Machine-learning estimates for real and hypothetical materials (not first-principles results):

Formula & Symmetry & Method & Remark & Result \\
\hline
junction between InAlP (25% In) and SiGe (68.75% Ge) on a (001) Ge substrate & - & ML-HSE06 + SOC & this method failed a lab check & electron barrier from In$_{0.25}$Al$_{0.75}$P into Si$_{0.3125}$Ge$_{0.6875}$ 0.07 eV \\
CoIn$_{2}$Te$_{4}$ & #156 & ML-HSE06 & - & predicted bandgap energy 0.88 eV \\